AlMgLuLa [No. 216] was studied in ML-r2SCAN, where its unscreened plasma frequency equals 3.16 eV.